Machine-learning estimates, not calculations

bulk hexagonal BN, C_B-Y_B complex / ML-estimated HSE06 / pair binding energy at total charge +2 0.16 eV
monoclinic ZrO2, Al on Zr's site next to Li on Zr's site / surrogate HSE06 / pair binding energy at total charge -1 1.08 eV